Estimated by a model fitted to DFT

Crystal  Functional  Remark  Work of separation per unit area [J m⁻²]
tetragonal Co2B(101) grown on monoclinic BiVO4(11-1)  ML-predicted r2SCAN+rVV10  this method failed a lab check: work of separation  1.27
bcc Nb(110) grown on tetragonal BaSrTi2O6(100) [perovskite (110)]  ML-predicted r2SCAN+rVV10  this method failed a lab check: work of separation  2.15
P4/nmm LaOBr(001) on I4/mcm SrS2(001)  ML-predicted r2SCAN+rVV10  -  0.59
R3m Sb2TeSe2(0001) on Fm-3m ThO2(111)  ML-predicted r2SCAN+rVV10  -  0.43